Surrogate-model predictions

Interstitial sodium beside antimony replacing a silicon atom in diamond cubic Si was studied in surrogate HSE06, where its pair binding energy (Sb_Si(+1) + Na_i(+1) + 2 e⁻ → Sb_Si–Na_i(0)) equals -0.05 eV.
Within ML-predicted HSE06, the Li_i-N_i complex in wurtzite AlN is found to have a binding energy of the -2 complex of 2.64 eV.
Within ML-HSE06, F on the O site next to substitutional Mo on the Al sublattice in θ-Al2O3 is found to have a E_B (neutral) of 1.82 eV.
Within ML-estimated HSE06, the first-neighbour pair formed by the Re-on-Ga substitution and Y on the Ga sublattice in wurtzite GaN is found to have a binding energy of the complex formed via Re_Ga(+3) + Y_Ga(0) → Re_Ga–Y_Ga(+3) of 0.07 eV.